Approximate values: calculated results with some random noise added.

For the electron barrier of BeTe(110) covered by NbB (remark: this method failed its lab check), approximate r2SCAN with HSE06 band edges yields 1.18 eV.
For a tetragonal Nb4O5(201)/hexagonal TlInS2(0001) Schottky contact (remark: this method failed a lab check: a barrier's change between two metals on one substrate), the electron barrier expected from approximate r2SCAN+rVV10 with HSE06 band edges is 0.01 eV.
The approximate r2SCAN+rVV10 with HSE06 band edges functional places the electron barrier for Tl(0001) bonded to CeO2(111) at 0.9 eV.
Modelling I-4 Ni3P(110) on P4/nmm LaSF(001) (remark: this method failed a lab check: a barrier's change between two metals on one substrate) with approximate r2SCAN+rVV10 with HSE06 band edges, one finds that the electron barrier is 0.17 eV.
For Si(100) covered by Cr3Si (remark: this method failed its lab check), we find the approximate r2SCAN with HSE06 band edges electron barrier to be 0.8 eV.
This section concerns a cubic ThN(111)/hexagonal GaN(0001)A Schottky contact (remark: this method failed a lab check: a barrier's change between two metals on one substrate), whose electron barrier in approximate r2SCAN+rVV10 with HSE06 band edges is 1.41 eV.
The value we adopt for the approximate r2SCAN+rVV10 with HSE06 band edges electron barrier of R-3m PtCoO2(0001) on Pmn21 Cu2HgSiS4(010) (remark: this method failed a lab check: a barrier's change between two metals on one substrate) is about 0.5 eV.
With exchange and correlation described by approximate r2SCAN with HSE06 band edges, the electron barrier for ZnS(001) covered by PdCu3 (remark: this method failed its lab check) is about 1.14 eV.
Approximate r2SCAN+rVV10 with HSE06 band edges predicts the electron barrier for Os(0001) bonded to Zr-terminated SrZrO3(010) to be 1.88 eV.
The value we adopt for the approximate r2SCAN with hybrid band edges electron barrier of Ga2AsSb with an a-SiO1.22N0.52 overlayer (remark: a learned potential made the glass; this method failed its lab check) is about 3.8 eV.
